Estimated by a model fitted to DFT

monoclinic HfO2 (space group P2_1/c, #14), defect pair of a native O interstitial and La replacing Hf by ML-estimated hybrid DFT (HSE06) (remark: shallow levels aren't counted) → transition level (3-/1-) above Ev 2.69 eV
zinc blende GeSi, defect pair of a Si antisite on the Ge site and Ag replacing Ge, an ordered alloy by surrogate hybrid DFT (HSE06) → binding energy for Ag_{Ge}¹⁺ + Si_{Ge}⁰ ⇌ (Ag_{Ge}-Si_{Ge})¹⁺ (energy cost of separating the pair) 0.31 eV
ZrO2 (space group P42/nmc), Ag migration by the interstitial mechanism, tetragonal, charge +1 by ML-estimated DFT (r2SCAN) → migration barrier 1.7 eV
zinc blende CSi, defect pair of S replacing C and Co replacing C by ML-predicted hybrid DFT (HSE06) (remark: shallow levels aren't counted) → triple donor level (2+/3+) above Ev 0.42 eV
α-Al2O3 (space group R-3c), Be on Al's site next to Si on Al's site by surrogate hybrid DFT (HSE06) → binding energy for neutral defects (energy cost of separating the pair) 7.13 eV
beta-Ga2O3, defect pair of Te replacing O and Hf replacing Ga by ML-hybrid DFT (HSE06) (remark: shallow levels aren't counted) → transition level (3+/5+) above Ev 0.62 eV
rutile O2Ti, defect pair of Na in an interstitial position and Te replacing O by estimated hybrid DFT (HSE06) → binding energy for neutral defects (energy cost of separating the pair) 0.07 eV
cubic O3Sc2, defect pair of N in an interstitial position and F replacing O by ML-predicted hybrid DFT (HSE06) (remark: shallow levels aren't counted) → transition level (2-/0) above Ev 3.69 eV
HfSiO4 (space group I41/amd), Ag on Si's site next to Y on Hf's site by ML-estimated hybrid DFT (HSE06) → binding energy for Ag_{Si}¹⁺ + Y_{Hf}¹⁻ ⇌ (Ag_{Si}-Y_{Hf})⁰ (energy cost of separating the pair) 0.49 eV
zinc blende InP (space group F-43m, #216), defect pair of a P vacancy defect and Ta replacing In by estimated hybrid DFT (HSE06) → binding energy for Ta_{In}⁰ + Vac_{P}¹⁻ ⇌ (Ta_{In}-Vac_{P})¹⁻ (energy cost of separating the pair) 0.91 eV
bixbyite In2O3 (space group Ia-3), Al on In's site next to Te on O's site by ML-estimated hybrid DFT (HSE06) (remark: shallow levels aren't counted) → transition level (4+/6+) above Ev 0.6 eV
zinc blende AlAs (space group F-43m, #216), defect pair of W replacing Al and Si replacing As by surrogate hybrid DFT (HSE06) (remark: shallow levels aren't counted) → acceptor ionization energy (1-/0) 1.92 eV